Within ML-r²SCAN, the (11-20) surface of TiNb2Zn6 in R3m is found to have a vacuum work function of 4.5 eV.